Estimates, from a fitted model

Columns: ML-estimated average atomic volume [Å³]; ML-estimated thermal conductivity [W/(cm K)]; ML-estimated Debye temperature [kelvin]
Rb10Cd3Cl16: 31.6 0.0082 164
K2Hf3Cr7O38: 16.97 0.0212 250
NaK3GeO4: 17.09 0.0129 324
VCdCsO4: 17.85 0.0151 255
SmCa4Cu3O12 (Im-3): 12.18 0.0235 472
K2EuGaGe4O12 (C2/c): 14.99 0.0271 361
K4Bi2N3O9F7: 15.28 0.0074 224
MnNb0.6V0.4Ge: 14.41 0.050 430
ErBa3S2ClO8: 17.35 0.0139 289
Rb3V0.5P0.5O4: 19.48 0.0078 242
Ba2Ti2GeSiO10: 13.30 0.0170 452
GeH12C6Se2Br2 (Cmc21): 13.23 0.0173 183
In15H19Se6: 19.40 0.0281 191
H2Ba4CCl6O4: 21.2 0.0105 215
KTb2Ag3S5: 22.8 0.0081 241
CaH12Se2O9: 10.29 0.0103 317
Cs3ScF6: 22.1 0.0087 204
SrV2CaO7: 14.03 0.0218 403
Ca1.9Sr0.1PbO4: 13.79 0.0272 395
GdAgO2: 17.10 0.0471 257
Pt2AuCl (Cmcm): 17.88 0.256 151
Ru0.05Ag0.95: 17.09 0.98 224
ZnPdP: 15.29 0.146 264
ZnH8Cl2O4: 11.02 0.0145 314